Machine-learning estimates, not calculations

With ML-predicted r2SCAN+rVV10, we obtain for NbC(110) (rock salt type) covered by Cu₃Au(111) (remark: this method has passed no lab check, and failed one on pairs that react) a work of separation W_sep of 3.3 J/m2.